Machine-learning estimates, not calculations

estimated r2SCAN+rVV10 run on Tl(0001) on CaWO4(112) (scheelite structure) (remark: this method failed a lab check: a work of adhesion's change between two substrates) finished: ideal work of separation (W_sep) = 0.44 J/m2